Estimates for ideal, clean interfaces

YRh₂(111)/LaZn(100) stack
functional: surrogate r2SCAN+rVV10
ideal work of separation: 3.29 J m⁻²

Fm-3m Ag(100) on Pnnm CuSe2(010)
functional: surrogate r2SCAN+rVV10
ideal work of separation: 1.1 J m⁻²

RhTe(10-10)/Li₃Sb(110) stack
functional: surrogate r2SCAN+rVV10
remark: this method failed a lab check: work of separation
ideal work of separation: 0.77 J m⁻²

TiTe₂(0001)/Cs₂HgO₂(101) stack
functional: surrogate r2SCAN+rVV10
remark: this method failed a lab check: work of separation
ideal work of separation: 0.23 J m⁻²

Mg(0001)/TaN-terminated tungsten carbide-type TaN(10−11)
functional: surrogate r2SCAN+rVV10
remark: this method has passed no lab check, and failed one on pairs that react
ideal work of separation: 2.47 J m⁻²

Ba(110)/ZnTiO₃(10−14)
functional: surrogate r2SCAN+rVV10
remark: this method failed a lab check: a work of adhesion's change between two substrates
ideal work of separation: 1.55 J m⁻²

LaMg₃(110)/Pd₇Se₂(10-1) stack
functional: surrogate r2SCAN+rVV10
ideal work of separation: 3.25 J m⁻²

Pd₄S(100)/LaCuO₃(10-14) stack
functional: surrogate r2SCAN+rVV10
ideal work of separation: 1.99 J m⁻²